The point defect Co_i in Tm2GeO4 in Ama2 was studied in ML-r2SCAN, against HSE06's band edges (remark: 4f levels left out), where its defect's deepest level, from the nearer band edge equals 1.66 eV.
The point defect Nb_Mo in lanthanum indium molybdenum oxide LaIn3Mo6O24 in P-3m1 was studied in ML-r2SCAN, against HSE06's band edges, where its defect's deepest level, from the nearer band edge equals 1.60 eV.
Within ML-r2SCAN, against HSE06's band edges, V on Nb's site in AcNbO4 in P2/c is found to have a defect's deepest level, from the nearer band edge of 1.64 eV.
The point defect Sb_Te in dilithium telluride in Pnma was studied in ML-r2SCAN+rVV10, against HSE06's band edges, where its defect's deepest level, from the nearer band edge equals 0.82 eV.